- In21O24N5 (P312): ML-r2SCAN, quasi-harmonic to first order average linear CTE at room temperature (r2SCAN) 5.8 ppm/K